Values estimated by a neural network for real and hypothetical materials (not simulated directly)

ML-r2SCAN+rVV10 run on La1 Sr3 Te8 Y3 (R-3m) finished: unscreened Drude plasma energy = 2.82 eV
ML-DFT-r2SCAN run on Pd1 Ru2 Zn2 (C2/m) finished: unscreened Drude plasma energy = 3.89 eV